Surrogate-model predictions

ML-r2SCAN+rVV10 predicts that Rh(001) on a SrMoO3(110) substrate (remark: this method has passed no lab check, and failed one on pairs that react) has a work of separation W_sep of 2.59 J m-2. ML-r2SCAN+rVV10 predicts that Pm-3n V3Si(100) on Fm-3m Ni(111) has a work of separation W_sep of 4.78 J m-2. ML-r2SCAN+rVV10 predicts that tetragonal LaCuOSe(102) with a tetragonal LaOCl(001) overlayer has a work of separation W_sep of 0.59 J m-2. ML-r2SCAN+rVV10 gives Os(0001) on an YSi(111) substrate (remark: this method has passed no lab check, and failed one on pairs that react) a work of separation W_sep of 3.68 J m-2. ML-r2SCAN+rVV10 gives hexagonal ZrNi3(10-10) with a hexagonal MgB2(10-11) overlayer a work of separation W_sep of 3.84 J m-2. ML-r2SCAN+rVV10 predicts that fcc Cu(111) with a TiSi2(010) [Cmcm] overlayer has a work of separation W_sep of 3.19 J m-2. ML-r2SCAN+rVV10 gives α-CdP2(100) with an orthorhombic Fe3Al2Si4(010) overlayer (remark: this method failed a lab check: work of separation) a work of separation W_sep of 1.34 J m-2. ML-r2SCAN+rVV10 predicts that cubic Ge(110) with a hexagonal NbAu2(11-20) overlayer (remark: this method failed a lab check: work of separation) has a work of separation W_sep of 2.66 J m-2. ML-r2SCAN+rVV10 predicts that I41/a SrWO4(001) on Pnma MoO3(100) has a work of separation W_sep of 0.46 J m-2. ML-r2SCAN+rVV10 predicts that trigonal Ge2Sb2Te5(0001) with a rhombohedral PdCoO2(0001) overlayer (remark: this method failed a lab check: work of separation) has a work of separation W_sep of 2.43 J m-2. ML-r2SCAN+rVV10 gives orthorhombic AgCu2PS4(010) with an orthorhombic SiSe2(010) overlayer a work of separation W_sep of 0.24 J m-2. ML-r2SCAN+rVV10 predicts that R-3m Bi2Te3(0001) on F-43m ZnTe(111)A has a work of separation W_sep of 0.33 J m-2. ML-r2SCAN+rVV10 predicts that cubic La(110) with a fcc Co(110) overlayer has a work of separation W_sep of 3.6 J m-2. ML-r2SCAN+rVV10 predicts that tetragonal ZrO2(100) with a tetragonal FeGa3(101) overlayer has a work of separation W_sep of 1.18 J m-2. ML-r2SCAN+rVV10 gives CuZn(110) on a baddeleyite-type ZrO2(−111) substrate (remark: this method failed a lab check: a work of adhesion's change between two substrates) a work of separation W_sep of 0.84 J m-2. ML-r2SCAN+rVV10 predicts that rhombohedral Ca2PI(0001) with a rhombohedral Sb2Te2Se(0001) overlayer has a work of separation W_sep of 0.17 J m-2. ML-r2SCAN+rVV10 predicts that Fm-3m La(110) on Pnma BaCO3(101) (remark: this method failed a lab check: work of separation) has a work of separation W_sep of 1 J m-2. ML-r2SCAN+rVV10 gives Fm-3m Ir(111) on P4/mmm CuAu(001) a work of separation W_sep of 4.21 J m-2. ML-r2SCAN+rVV10 predicts that monoclinic BeP2(11-1) with a bcc Na(110) overlayer (remark: this method failed a lab check: work of separation) has a work of separation W_sep of 0.75 J m-2. ML-r2SCAN+rVV10 predicts that cubic Nb3Sn(111) with a hexagonal Ru7B3(0001) overlayer has a work of separation W_sep of 5.7 J m-2. ML-r2SCAN+rVV10 predicts that P213 PdGa(111) on Fm-3m Pd(111) has a work of separation W_sep of 3.35 J m-2. ML-r2SCAN+rVV10 predicts that rhombohedral AgScO2(0001) with a hexagonal Hf(10-11) overlayer (remark: this method failed a lab check: work of separation) has a work of separation W_sep of 3.98 J m-2. ML-r2SCAN+rVV10 gives cubic SrHg(100) with a bcc Ta(100) overlayer a work of separation W_sep of 2.27 J m-2. ML-r2SCAN+rVV10 gives cubic Pd3Sn(100) with an anti-ThCr2Si2-type Gd2BiO2(001) overlayer a work of separation W_sep of 3.47 J m-2.